Estimates for ideal, clean interfaces

Within surrogate r2SCAN+rVV10, P4/mmm CuAu(110) on P21/m TaS3(10-2) is found to have a work of separation per unit area of 0.8 J m-2.
YGe(010) on TaN(10-10) [P-6m2] was studied in surrogate r2SCAN+rVV10, where its work of separation per unit area equals 2.2 J m-2.
Within surrogate r2SCAN+rVV10, Rh(111)/TiAl-terminated Ti3AlC(111) (antiperovskite structure) (remark: this method has passed no lab check, and failed one on pairs that react) is found to have an interface separation energy of 5.8 J m-2.
Within surrogate r2SCAN+rVV10, KLaS2(10-14) on ZrS3(001) is found to have a work of separation per unit area of 0.4 J m-2.
Be(0001) on LaAlO3(10−14) (rhombohedral perovskite structure) was studied in surrogate r2SCAN+rVV10 (remark: this method failed a lab check: a work of adhesion's change between two substrates), where its interface separation energy equals 1.3 J m-2.
Within surrogate r2SCAN+rVV10, P6/mmm BaAg5(11-21) on Pm-3m TlCl(110) (remark: this method failed a lab check: work of separation) is found to have a work of separation per unit area of 0.8 J m-2.
InTaO4(110) on CuCl(110) was studied in surrogate r2SCAN+rVV10, where its work of separation per unit area equals 0.7 J m-2.
Within surrogate r2SCAN+rVV10, P63/mmc Ru(10-11) on I41/a CaZnF4(101) (remark: this method failed a lab check: work of separation) is found to have a work of separation per unit area of 1.2 J m-2.